Surrogate-model predictions

With ML-predicted HSE, we obtain for B on Hf's site next to interstitial vanadium (V, which isn't a vacancy) in HfO2 (space group Pca21) (remark: shallow levels aren't counted) a (2+/+) CTL above the VBM of 3.06 eV.
With ML-estimated HSE06, we obtain for the Sb_Si-Zn_Si complex in Si-I (remark: shallow levels aren't counted) a 0/-1 level, VBM-referenced of 0.29 eV.
Calculations on the nearest-neighbour pair of In occupying one C site and In on the C sublattice in diamond (C) with ML-HSE06 (remark: shallow levels aren't counted) yield a +2/+1 level, VBM-referenced of 0.37 eV.
With ML-HSE06, we obtain for a Si_Al substitution paired with a Cl_i interstitial in theta-Al2O3 (remark: shallow levels aren't counted) a transition level above valence band (0/-2) of 6.44 eV.
Calculations on a pair made of a Zn substitutional on Si and vanadium in an interstitial position in 3C-SiC (space group F$\bar{4}$3m) with ML-predicted HSE06 (remark: shallow levels aren't counted) yield a transition level above valence band (0/-1) of 2.21 eV.
With surrogate HSE06, we obtain for a complex of the Li_i defect and an extra Ga atom between lattice sites at nearest-neighbour separation in wurtzite GaN (space group P63mc) (remark: shallow levels aren't counted) a (+4/+2) level measured from the valence band maximum of 1.54 eV.
Calculations on substitutional N on the O site in the first coordination shell of La on the Sn sublattice in rutile SnO2 with surrogate HSE06 (remark: shallow levels aren't counted) yield a location of ε(+3/+2) above the valence band edge of 1.21 eV.
Calculations on P occupying one In site and Al substituting for In side by side in zinc-blende InP with surrogate HSE06 (remark: shallow levels aren't counted) yield a (+2/+1) level measured from the valence band maximum of 0.92 eV.
Calculations on the Ba_Sr-C_i pair in tetragonal SrTiO3 with ML-HSE06 (remark: shallow levels aren't counted) yield a transition level above valence band (-1/-2) of 3.28 eV.
With ML-HSE06, we obtain for the first-neighbour pair formed by one Cu atom in an interstitial position and the W_Zr substitutional defect in monoclinic ZrO2 (remark: shallow levels aren't counted) a +1/0 charge-state transition energy above the VBM of 4.45 eV.
Calculations on the Ta_Zn-V_Zn complex in crystalline InGaZnO4, with Ga and Zn ordered in rows with ML-predicted HSE06 (remark: shallow levels aren't counted) yield a +3/+2 ionization level above the VBM of 0.05 eV.
With ML-predicted HSE06, we obtain for Li on Zn's site next to Zr on Zn's site in zinc-blende ZnSe (space group F-43m) (remark: shallow levels aren't counted) a 0/-1 level relative to the VBM of 2.28 eV.
Calculations on the Sr_Ga-Ti_Ga pair in beta-Ga2O3 (space group C2/m) with ML-HSE06 (remark: shallow levels aren't counted) yield a 0/-1 level relative to the VBM of 4.17 eV.
With ML-HSE06, we obtain for substitutional Te on the As sublattice next to Ti at a Ga site in cubic GaAs (remark: shallow levels aren't counted) a ε(+2/+1) above the valence band maximum of 0.21 eV.
With ML-predicted HSE06, we obtain for a Zn_Si substitution beside As at a Si site in α-quartz SiO2 (remark: shallow levels aren't counted) a transition level above valence band (+1/0) of 0.86 eV.
With ML-HSE06, we obtain for a P_i interstitial beside Ba substituting for Ga in 3C-GaP (remark: shallow levels aren't counted) a ε(-1/-2) − E_V of 1.76 eV.
With estimated HSE06, we obtain for a complex of a single Ga atom replacing O and one Zr atom in place of a host Be atom at nearest-neighbour separation in wurtzite BeO (space group P63mc) (remark: shallow levels aren't counted) a -2/-3 charge-state transition energy above the VBM of 8.22 eV.
Calculations on the Y_Hf-V_O pair in hafnon (HfSiO4) with estimated HSE06 (remark: shallow levels aren't counted) yield a transition level above valence band (-1/-3) of 6.72 eV.
Calculations on a N_O substitution beside beryllium in place of one lanthanum atom in hexagonal La2O3 with ML-HSE06 (remark: shallow levels aren't counted) yield a transition level for +6/+4 relative to the VBM of 0.93 eV.
Calculations on the Ba_Al-Zn_Al pair in w-AlN with estimated HSE06 (remark: shallow levels aren't counted) yield a E(+1/0) − E_VBM of 0.71 eV.
With estimated HSE06, we obtain for a Cr atom at an interstitial site beside a S atom occupying an O site in wurtzite ZnO (remark: shallow levels aren't counted) a +1/0 level relative to the VBM of 2.38 eV.
Calculations on a calcium atom occupying a silicon site paired with a Se_N substitution in β-Si3N4 (space group P63/m) with estimated HSE06 (remark: shallow levels aren't counted) yield a position of the +1/0 level above the VBM of 1.07 eV.
With ML-predicted HSE06, we obtain for a vacancy of S next to interstitial N in molybdenite (MoS2) (space group P63/mmc) (remark: shallow levels aren't counted) a thermodynamic +1/0 level above the valence band of 0.27 eV.
With surrogate HSE06, we obtain for the S_O-V_Sc complex in cubic Sc2O3 (space group Ia-3) (remark: shallow levels aren't counted) a +3/+2 ionization level above the VBM of 1.98 eV.
With estimated HSE06, we obtain for an extra K atom between lattice sites directly beside interstitial Cu in cubic CaF2 (remark: shallow levels aren't counted) a transition level above valence band (+3/+2) of 2.84 eV.
Calculations on the C_N-Ni_B complex in h-BN (space group P63/mmc) with ML-estimated HSE06 (remark: shallow levels aren't counted) yield a position of the -1/-2 level above the VBM of 3.93 eV.
Calculations on Zr on the W sublattice and Sn at a site normally held by W side by side in 2H-WSe2 with ML-HSE06 (remark: shallow levels aren't counted) yield a transition level above valence band (-2/-3) of 1.19 eV.
With ML-HSE06, we obtain for substitutional I on the O site as a nearest neighbour of the Fe interstitial in orthorhombic Si2N2O (remark: shallow levels aren't counted) a thermodynamic charge transition level (+3/+2) from the valence band of 0.06 eV.
With surrogate HSE06, we obtain for La on Ga's site next to interstitial H in zinc-blende GaSb (remark: shallow levels aren't counted) a (+1/-1) level measured from the valence band maximum of 0.51 eV.